Machine-learning estimates for known or invented materials (not simulated directly):

Crystal & Space group & Method & Total (electronic + ionic) dielectric constant \\
\hline
Ge3As4 & P63/m & ML-PBEsol & 17.3 \\
S$_2$SnO$_6$ & P4$_2$/nmc & ML-HSE06 & 12.6 \\
TlAl31N32 & P-43m, No. 215 & ML-r2SCANh & 8.4 \\
Al$_4$SbAs$_3$O$_{16}$ & P6$_3$/mmc & ML-r2SCAN+U, with HSE06's ε∞ & 8.3 \\
Mg2CdSb6 & I4122 & ML-r2SCAN and r2SCAN+rVV10 & 21.4 \\
MnF$_4$ & P2$_1$/c & ML-r2SCAN+U+rVV10 and HSE06 & 5.10 \\
Tl$_5$Bi$_3$O$_{12}$ & I2$_1$2$_1$2$_1$ & ML-r2SCAN and HSE06 & 31.2 \\
KAsClF3 & Pbca & ML-r2SCAN & 5.97 \\
Cu4PoTeO8 & P-1 & ML-r2SCAN+U and HSE06 & 15.7 \\
InSbTe3 & R3m & ML-HSEsol & 78 \\
ZrCa$_2$O$_4$ & Pbam & ML-r2SCAN & 18.9 \\
Ba$_2$SeO & R$\bar{3}$m & ML-r2SCAN and r2SCAN+rVV10 & 22.5 \\
Ca2CrRuO6 & C2/m & ML-r2SCAN+U & 25.2 \\
In$_2$NaCsI$_8$ & P$\bar{3}$ & ML-r2SCAN and r2SCAN+rVV10 & 6.54 \\
Bi$_{24}$O$_{41}$Nb$_2$ & P222 & ML-r2SCAN & 53.4 \\
KHgCl3 & Pnma & ML-r2SCAN and r2SCAN+rVV10 & 9.4 \\